Output of a DFT surrogate for known or invented materials (not calculations):

| crystal | space group | case | functional | remark | result |
|---|---|---|---|---|---|
| Gd3AuO6 | P-1 | O vacancy | ML-r2SCAN with HSE06 band edges | further charges may be stable | transition level above valence band (0/-1) 2.61 eV |
| ZrO$_{2}$ with a crystalline TiWC$_{2}$ metal gate | - | - | ML-DFT (r2SCAN) | a learned potential made the glass | unrelaxed work of separation 1.63 J/m² |
| bilayer LiCoI4 | - | - | ML-r2SCAN+rVV10 | this method failed a lab check | work of separation 0.235 J/m² |
| ZnMnO$_{3}$ | No. 167 | - | ML-r2SCANh | without LO-TO splitting | top optical phonon 736 cm⁻¹ |